Surrogate-model predictions

## HfO2 (Pca21), complex of Ta on the Hf sublattice and Lu occupying one Hf site at nearest-neighbour separation
ML-estimated HSE06 results
remark: shallow levels aren't counted
E_C − ε(+1/0): 5.66 eV

## 4H-SiC, single Te atom replacing C and a single S atom replacing C side by side
surrogate HSE06 results
remark: shallow levels aren't counted
transition level below conduction band (+4/+2): 1.6 eV